Crystal  Space group  System  Functional  Remark  Result
silver aluminum oxide (AgAl15O24)  R3  (0001) face  ML-r2SCAN  -  E_surf 1.67 J/m^2
(10-12)-oriented Ti2NSb surface  P63/mmc  -  ML-r2SCAN  -  electron work function 3.68 eV
amorphous As55Al32Ti13 oxynitride with 8% N  -  -  an ML model of a learned potential  -  mass density (ρ) 3.53 g/cc
In0.4375Ga0.5625As/Al0.4375Ga0.5625Sb on In0.75Al0.25As(001)  -  -  ML-HSE06+SOC  this method failed a lab check  conduction band discontinuity ΔEc (positive if higher in Al0.4375Ga0.5625Sb) 1.06 eV